Properties predicted by machine learning for materials that may not exist (not first-principles results):

According to ML-DFT (r2SCAN), the (1 0 1) face of Gd1 In1 in #63 has a work function Φ of 3.79 eV.

At the ML-DFT (r2SCAN) level, C1 S3 Zn1 in #167 shows an ε∞ of 6.14.

At the ML-r2SCAN+rVV10 with HSE06 band edges level, Fm-3m BaTe(100) on P63/mmc GaSe(0001) shows a hole barrier from the film into the substrate of 0.89 eV.

According to ML-r2SCAN+rVV10, YOF in P21/c has a lattice contribution to the thermal conductivity at 300 K (directional average, single isotope per element, r2SCAN + BTE) of 8.1 W/(m·K).

According to ML-hybrid DFT (HSE06), the (1 1 6) face of F4 Fe1 Rb2 in #139 (from the bulk band edges) has an ionization energy of 3.96 eV.

According to ML-r2SCAN with HSE06 band edges, TaSn2 on Ga2AsSb(001) (remark: this method failed a lab check) has an n-SBH of 0.23 eV.

At the ML-DFT (r2SCAN) level, amorphous Zr53Ga30Ge17 oxide (remark: a learned potential made the glass) shows a zero-frequency dielectric constant of 16.6.

At the ML-HSE06 + SOC level, the GeSn (Sn fraction 0.09375)–SiGe (Ge fraction 0.21875) heterointerface grown on Ge(001) (remark: this method failed a lab check) shows an electron barrier from the first layer into the second layer of -0.56 eV.

According to ML-r2SCAN+rVV10, the (21̄1̄3) face of Au8 Co1 in #148 has a work function Φ of 5.22 eV.

At the ML-DFT (r2SCAN) level, Ra2SnF8 in Imm2 shows a CBM effective mass of 0.70 m₀.

At the ML-r2SCAN+rVV10 level, Fd3̄m HfMo₂(100) grown on C2/m ZnV₂O₆(201) (remark: this method failed a lab check) shows a work of separation (WoS) of 3.56 J/m².

At the ML-r2SCAN+rVV10 level, Zr₀.₄₁La₀.₂₉Si₀.₁₇Ti₀.₁₃O₁.₈₆ glass (remark: a learned potential made the glass) shows a mass density ρm of 5.08 g/cc.

According to ML-DFT (r2SCAN), Bi1 Br1 O7 S1 in #14 has an E_f of -0.92 eV atom⁻¹.

According to ML-RPBE, the (0 0 1) face of Ca1 N1 Sc1 in #131 has a CO adsorption energy (RPBE) of -1.71 eV.

According to ML-r2SCAN+rVV10, Ag2 S3 Ti1 in #12 has a hole effective mass mp* of 0.78 m₀.

According to ML-DFT (r2SCAN), non-crystalline Fe-B-Si (10 at.% B and 10 at.% Si, balance Fe) (remark: a learned potential made the glass; the modulus is about 15% above a fully relaxed glass's) has an E-modulus of 159 GPa.

At the ML-r2SCAN+rVV10 level, the (1 1 6) face of Mo1 O4 Tm1 in #141 (from the bulk band edges) (remark: 4f levels left out) shows an ionization energy of 5.13 eV.

According to ML-DFT (r2SCAN), crystalline Ti3ZrC4 on amorphous HfSiO4 (remark: a learned potential made the glass; this method failed a lab check) has an effective metal work function of 4.85 eV.

According to ML-DFT (r2SCAN), B2 La5 N4 O2 in #12 has a ħω_p of 2.72 eV.

At the ML-DFT (r2SCAN) level, the (0 0 1) face of Ce1 N6 Pb1 Ta2 in #26 shows a surface formation energy of 1.23 J/m².

According to ML-DFT (r2SCAN), Hf2ThNb12P6N3 in Fdd2 has an estimated Eg of 0.00 eV.

At the ML-r2SCAN+rVV10 level, Mo(110)/ZrO₂(001) (tetragonal zirconia structure) (remark: this method failed a lab check) shows an interfacial cleavage energy of 2.17 J/m².

At the ML-r2SCAN+rVV10 level, Y(101̄0)/1L-MoSSe (S side down) shows an unrelaxed work of separation W_sep of 3.02 J/m².

At the ML-r2SCAN+rVV10 level, Ac3 Ge1 K1 Se3 in #160 shows an estimated Eg of 0.30 eV.

At the ML-DFT (r2SCAN) level, K in Ta at 900 K shows a Gibbs free energy of grain boundary segregation of -1.71 eV.

At the ML-DFT (r2SCAN) level, amorphous SiO2/HfO2 with an oxide layer of 75% Al and 25% Mg (remark: a learned potential made the glass; this method failed a lab check; the HfO2 is largely crystalline) shows a Vt shift of 0.013 V.

At the ML-r2SCAN, quasi-harmonic to first order level, B1 C1 Ga1 O1 in #186 shows a r²SCAN orientation-averaged coefficient of linear thermal expansion at 300 K of 3.8 ×10⁻⁶ K⁻¹.

At the ML-r2SCAN+rVV10 level, V(110)/1L-MoSSe (Se side down) shows an unrelaxed work of separation W_sep of 1.84 J/m².

At the ML-r2SCAN+rVV10 with HSE06 band edges level, the Fd3̄m LaNi₂(111)/P6₃/mmc GaSe(0001) contact (remark: this method failed a lab check) shows an n-SBH of 0.78 eV.

According to ML-r2SCAN+rVV10, Nb(110)/NiGe(011) (MnP structure) (remark: this method failed a lab check) has an interfacial cleavage energy of 3.43 J/m².

At the ML-r2SCAN+rVV10 level, amorphous Te63La37 oxide (remark: a learned potential made the glass) shows a mass density ρm of 5.63 g/cc.

According to ML-r2SCAN+U, Al3 La1 Mg4 O12 in #166 (remark: without LO-TO splitting) has an ω_max(Γ) of 824 cm-1.